formula	space group	functional	remark	result
Li₂BaSn₃O₈	P-1	ML-r2SCAN+U shifted to the HSE06 gap	-	long-wavelength refractive index 1.85
Ir₂SnP	P2₁/c	ML-r2SCAN	-	Im(ε) at 633 nm 21.9
elpasolite Cs₂LiEuCl₆	-	ML-r2SCAN+rVV10 shifted to the HSE06 gap	-	photon energy at which the direct absorption coefficient reaches 10 μm⁻¹ 2.64 eV
SrLaReN₄	P2₁/m	ML-r2SCAN	-	estimated Eg^dir 2.77 eV
BaTb₂Te₂S₂	C2/c	ML-HSE06	4f levels left out	estimated smallest same-k valence-to-conduction gap with SOC 1.75 eV
Zr₂IrAl₈	P4/mmm	ML-r2SCAN	-	unscreened Drude plasma frequency ħω_p 4.88 eV
Ba₅B₄TeO₁₄	P4/mnc	ML-r2SCAN	-	maximum polar-mode LO frequency ωLO 1418 cm⁻¹
Mn₃HfO₈	P6₃mc	ML-r2SCAN+U and HSE06	-	highest longitudinal piezoelectric coefficient g 18 mV m/N